At the ML-r2SCAN level, amorphous Si68H32 at 2.134 g/cm³ (remark: a learned potential made the glass) shows a low-frequency dielectric constant of 13.
At the ML-r2SCAN level, amorphous TaWOx (Ta:W = 57:43) (remark: a learned potential made the glass) shows a low-frequency dielectric constant of 15.
At the ML-r2SCAN level, amorphous Si50Sn24Zn16W10 oxide (remark: a learned potential made the glass) shows a low-frequency dielectric constant of 7.5.
At the ML-r2SCAN level, amorphous titanium aluminum silicon oxide (Al/(Ti+Al+Si) = 0.11, Si/(Ti+Al+Si) = 0.09) (remark: a learned potential made the glass) shows a low-frequency dielectric constant of 23.
According to ML-r2SCAN, amorphous InGaGeOx (In:Ga:Ge = 69:18:13) (remark: a learned potential made the glass) has a low-frequency dielectric constant of 14.
At the ML-r2SCAN level, amorphous Si55As40Ba5 oxide (remark: a learned potential made the glass) shows a low-frequency dielectric constant of 5.7.
At the ML-r2SCAN level, amorphous As–Te–Se (48 at.% As, 15 at.% Te and 37 at.% Se) (remark: a learned potential made the glass) shows a low-frequency dielectric constant of 15.
According to ML-r2SCAN, amorphous zinc boron oxide (B/(Zn+B) = 0.16) (remark: a learned potential made the glass) has a low-frequency dielectric constant of 11.
According to ML-r2SCAN, amorphous gallium yttrium aluminum oxide (Ga0.5Y0.29Al0.21O1.5) (remark: a learned potential made the glass) has a low-frequency dielectric constant of 13.
According to ML-r2SCAN, amorphous gallium yttrium oxide (Ga0.61Y0.39O1.5) (remark: a learned potential made the glass) has a low-frequency dielectric constant of 14.
According to ML-r2SCAN, amorphous zinc titanium oxide (Ti/(Zn+Ti) = 0.16) (remark: a learned potential made the glass) has a low-frequency dielectric constant of 15.
At the ML-r2SCAN level, amorphous aluminum boron hafnium oxide (B/(Al+B+Hf) = 0.16, Hf/(Al+B+Hf) = 0.02) (remark: a learned potential made the glass) shows a low-frequency dielectric constant of 8.